Estimates, from a fitted model

# ML-estimated heat of formation [eV/atom]; ML-estimated polycrystalline bulk modulus [gigapascals]; ML-estimated Debye θ [K]; ML-estimated thermal conductivity [W m⁻¹ K⁻¹]
PtK2O3 is -1.26 68 294 3.56
GdLaO3 is -3.78 135 384 2.12
LiMnN is -0.58 86 566 9.1
Rh2Se3 (Pbcn) is -0.46 122 314 4.06
In3ScS6 is -1.09 74 279 1.52
Mg(HfSn)6 is -0.44 112 277 10.8
AlCo2Sn is -0.33 164 408 35.8
Pt3Si (Pmmn) is -0.59 237 249 7.1
Na2SeS4 is -0.61 17.9 220 1.15
Ga12Te13As4 (I-43m) is -0.49 39.8 220 1.94
Er6Te3P4O16 is -3.01 82 310 2.97
Tm4In2PPd3 is -0.99 100 231 13.0
Cs5Ge19 is -0.15 33.4 212 9.6
K2NaYCl6 is -2.43 19.4 226 1.18
TiAlIr2 is -0.93 257 369 24.7
Y2Mg3Al6H30 is -0.18 41.4 576 3.47